* LiSr₆N₂O₉ in Imm2, #44: ML-r2SCAN meta-GGA elastic shear modulus 41.0 GPa
* ThO₂ (111) (fluorite structure) covered by CuAu (101): ML-r2SCAN+rVV10 (remark: this method failed a lab check) W_sep 0.89 J/m²
* melt-quenched amorphous (Al₂O₃)₀.₃₈₉(La₂O₃)₀.₃₈₁(SiO₂)₀.₂₃: ML-r2SCAN meta-GGA (remark: a learned potential made the glass) predicted band gap including tail states 4.23 eV
* CdGeBi₂ in I-42d, #122: ML-r2SCAN+rVV10 elastic shear modulus 12.2 GPa